Calculated results with some random noise added

At the approximate hybrid DFT (HSE06) level, a defect pair of a carbon atom occupying an oxygen lattice site and a zirconium atom occupying a hafnium lattice site in ferroelectric orthorhombic HfO$_2$ shows a (+/2-) transition level above the valence band of 2.84 eV.